Estimates, from a fitted model

# ML-estimated formation enthalpy [eV/at.]
Fe2SiO5: -2.21
Ti3C9S22: -0.16
Cd2SrTeSeS: -1.17
Co2VBe: -0.26
K9O2: -0.64
BiRb: -0.44
RuTiO4: -2.19
SbOI: -0.93
Sc3TbB4O12: -3.37
PdTl2Br4: -0.76
ErOF: -4.23
Cd4Ta3NaO12: -2.36
Sc2Sr: -0.02
ZrGe3: -0.53
NaBrO2F2: -1.10
Au5Al8: -0.40
EuBr2: -2.38
Ga4Ba3O9: -2.64
CsKSe: -1.34
Mo2Dy: 0.01
KAg2Te2: -0.48
Ru2Zn3: -0.13
Nb2Co2O7: -2.30
Lu2Se3: -2.02
PSeF: -1.07
Ni3N2 (I4/mmm): 0.04
AuRh: 0.12
Tl2HgI8: -0.34
Ho3Se4: -2.10
Cd23Ba6: -0.27
La3B5.88C0.12Ru8: -0.45
ZnNaN (F-43m): -0.23